Estimated by a model fitted to DFT

Q: What does surrogate r2SCAN+rVV10 give for Zr (0001) on a Sr-terminated SrHfO3 (010) (orthorhombic perovskite type) substrate (remark: this method failed a lab check: a work of adhesion's change between two substrates)?
A: The work of separation is 1.6 J/m².

Task: estimate the surrogate r2SCAN+rVV10 result for a film of bcc Nb (100) on orthorhombic Ba2ZnAs2 (010) (remark: this method failed a lab check: work of separation).
Answer: work of separation 1.9 J/m²

Task: estimate the surrogate r2SCAN+rVV10 result for a film of cubic Cu3Au (111) on fcc Cu (100).
Answer: work of separation 3.1 J/m²

Task: estimate the surrogate r2SCAN+rVV10 result for P-3m1 SiTe2(10-10) on P-3m1 MgI2(01-11) (remark: this method failed a lab check: work of separation).
Answer: work of separation 0.2 J/m²